Output of a DFT surrogate for real and hypothetical materials (not first-principles results):

When As3CrHO13RuSi in P2_1 is calculated with ML-DFT (r2SCAN), the estimated least direct gap is 0.73 eV.